Surrogate-model predictions

- film of cubic trimolybdenum silicide (100) on bcc niobium(100): estimated r²SCAN+rVV10 work of separation 4.67 J/m²
- P4/mbm V3B2(100) on Immm K2PtS2(011): estimated r²SCAN+rVV10 (remark: this method failed a lab check: work of separation) work of separation 1.33 J/m²
- Fm-3m TaC(100) on Fm-3m LiCl(100): estimated r²SCAN+rVV10 (remark: this method failed a lab check: work of separation) work of separation 0.38 J/m²
- Fd-3m LaPt2(100) on Pm-3m NbRh3(110): estimated r²SCAN+rVV10 work of separation 4.31 J/m²
- P213 PtAl(111) on Pm-3m Ti3InN(111): estimated r²SCAN+rVV10 work of separation 3.8 J/m²
- Pm-3m BaMoO3(100) on Fm-3m Rb2S(111): estimated r²SCAN+rVV10 (remark: this method failed a lab check: work of separation) work of separation 0.5 J/m²
- film of hexagonal chromium disilicide (101̄0) on cubic sodium bromide (100): estimated r²SCAN+rVV10 work of separation 0.72 J/m²
- film of rhombohedral CaSnF₆(011̄2) on rhombohedral Al₆Ge₅(101̄1): estimated r²SCAN+rVV10 work of separation 1.02 J/m²
- film of hexagonal praseodymium bromide (101̄0) on trigonal Mg₄Ta₂O₉(0001): estimated r²SCAN+rVV10 work of separation 0.36 J/m²
- I4/mcm Ir3Si(001) on Im-3m Li(100): estimated r²SCAN+rVV10 work of separation 3.44 J/m²
- film of titanium disilicide (001) [Cmcm] on hexagonal strontium(0001): estimated r²SCAN+rVV10 work of separation 1.54 J/m²
- film of tetragonal lanthanum oxybromide (001) on trigonal SrMg₂Sb₂(0001): estimated r²SCAN+rVV10 work of separation 0.32 J/m²
- film of B2 TbMg(110) on rhombohedral Ba₂NF(0001): estimated r²SCAN+rVV10 (remark: this method failed a lab check: work of separation) work of separation 1.15 J/m²
- film of orthorhombic calcium zirconate (100) on orthorhombic strontium stannate (001): estimated r²SCAN+rVV10 work of separation 3.07 J/m²
- Pbcn W2C(111) on Immm Na2PtO2(011): estimated r²SCAN+rVV10 (remark: this method failed a lab check: work of separation) work of separation 1.39 J/m²
- film of bcc lithium(100) on rhombohedral RbSmO₂(101̄1): estimated r²SCAN+rVV10 (remark: this method failed a lab check: work of separation) work of separation 0.62 J/m²